# Output of a DFT surrogate for possibly hypothetical materials (not first-principles results)

According to ML-DFT (r2SCAN), Sc4Se3Al2 (C2/m, #12) has an ε″ (interband, 0.75 eV) of 28.6.